Estimates for ideal, clean interfaces

## B2 PrCd (111) on cubic Fe (100)
surrogate r2SCAN+rVV10 results
work of separation per unit area: 2.86 J/m²

## Ba(110) on V2O5(001) (shcherbinaite structure)
surrogate r2SCAN+rVV10 results
remark: this method failed a lab check: a work of adhesion's change between two substrates
interface separation energy: 2.81 J/m²

## C49 HfGe2 (010) on cubic Co2MnSi (110)
surrogate r2SCAN+rVV10 results
work of separation per unit area: 3.39 J/m²

## orthorhombic CaAg (010) on tetragonal Th2N2Te (103)
surrogate r2SCAN+rVV10 results
remark: this method failed a lab check: work of separation
work of separation per unit area: 1.07 J/m²

## body-centered cubic Mo (110) on rhombohedral Sr2NI (0001)
surrogate r2SCAN+rVV10 results
remark: this method failed a lab check: work of separation
work of separation per unit area: 0.61 J/m²

## orthorhombic RuSb2 (010) on cubic GaSb (100)
surrogate r2SCAN+rVV10 results
work of separation per unit area: 1.19 J/m²

## Ce (001) on Si3N4 (0001) (α-silicon nitride structure)
surrogate r2SCAN+rVV10 results
remark: this method failed its lab check
interface separation energy: 2.99 J/m²

## CrB-type NiB (010) on cubic SrTe (100)
surrogate r2SCAN+rVV10 results
remark: this method failed a lab check: work of separation
work of separation per unit area: 0.96 J/m²

## full-Heusler Co2FeAl (110) on orthorhombic SrBi2Ta2O9 (100)
surrogate r2SCAN+rVV10 results
remark: this method failed a lab check: work of separation
work of separation per unit area: 1.85 J/m²

## P63/mmc Re(0001) on Pm-3m SrTl(100)
surrogate r2SCAN+rVV10 results
work of separation per unit area: 2.32 J/m²

## rhombohedral SrZrN2 (10-14) on rhombohedral BaSiF6 (11-20)
surrogate r2SCAN+rVV10 results
work of separation per unit area: 0.58 J/m²

## Hf (0001) on SnO (001) (litharge structure)
surrogate r2SCAN+rVV10 results
remark: this method failed a lab check: a work of adhesion's change between two substrates
interface separation energy: 1.55 J/m²